Predictions of a model fitted to DFT for materials that may not exist

Calculations on Ge4 O9 Sr1 (#150) with ML-DFT (r2SCAN) yield a phonon contribution to the Helmholtz free energy (T = 600 K) of -33 meV atom⁻¹.